Within ML-r2SCAN+rVV10, As4SeO2 (Pnma) is found to have a cohesive energy of 3.51 eV/atom.

Within ML-r²SCAN, BaTi2In2Cu6Se11 (P2_1/m) is found to have a cohesive energy of 3.86 eV/atom.

YGeTe3 (P-31m) was studied in ML-r2SCAN+rVV10, where its cohesive energy equals 4.04 eV/atom.

Within ML-r²SCAN, Pb5HfSi4O15 (P1) is found to have a cohesive energy of 5.73 eV/atom.

Within ML-r²SCAN, CrGe2N (P-1) is found to have a cohesive energy of 4.15 eV/atom.

Pb3(CO3)2 (C2/m) was studied in ML-r2SCAN+rVV10, where its cohesive energy equals 5.22 eV/atom.

CeSn2N4 (Cmcm) was studied in ML-r²SCAN, where its cohesive energy equals 4.67 eV/atom.

SrIn2Nb2O9 (I4/mmm) was studied in ML-r²SCAN, where its cohesive energy equals 5.72 eV/atom.

Co4Rh3Pd (Amm2) was studied in ML-r²SCAN, where its cohesive energy equals 4.89 eV/atom.

Mn2AgC2 (R-3m) was studied in ML-r2SCAN+rVV10, where its cohesive energy equals 5.00 eV/atom.

LaScAlNiAg2Pt10 (R3m) was studied in ML-r²SCAN, where its cohesive energy equals 5.58 eV/atom.

Hf2SiGe3IrRh3 (P-6m2) was studied in ML-r²SCAN, where its cohesive energy equals 6.07 eV/atom.

Ca2V4Ga3Ge3 (C2/c) was studied in ML-r²SCAN, where its cohesive energy equals 4.04 eV/atom.

Mn3H7O8Ca (P-1) was studied in ML-r2SCAN+rVV10, where its cohesive energy equals 4.35 eV/atom.

Within ML-r2SCAN+rVV10, Pd2Te3S (P63/mmc) is found to have a cohesive energy of 3.53 eV/atom.

AlZn9NiTe3Se7S (Cm) was studied in ML-r2SCAN+rVV10, where its cohesive energy equals 3.09 eV/atom.

Li2Ca6La3Al24Ga3 (P-1) was studied in ML-r²SCAN, where its cohesive energy equals 3.55 eV/atom.

LuIBrF (R3m) was studied in ML-r2SCAN+rVV10, where its cohesive energy equals 4.79 eV/atom.

Within ML-r²SCAN, Zn2PbSnAs4 (I-4) is found to have a cohesive energy of 2.68 eV/atom.

Within ML-r2SCAN+rVV10, RbLiPdCl6 (P312) is found to have a cohesive energy of 2.97 eV/atom.

Within ML-r²SCAN, Pr2Zr3Re5Os10W10 (Pmmn) is found to have a cohesive energy of 7.68 eV/atom.

Within ML-r²SCAN, Co4RhNi (P4/mmm) is found to have a cohesive energy of 4.82 eV/atom.

Within ML-r²SCAN, Pt8InGa2 (C2/m) is found to have a cohesive energy of 5.29 eV/atom.

Within ML-r²SCAN, Rb9Nb3NO17 (Cmcm) is found to have a cohesive energy of 4.58 eV/atom.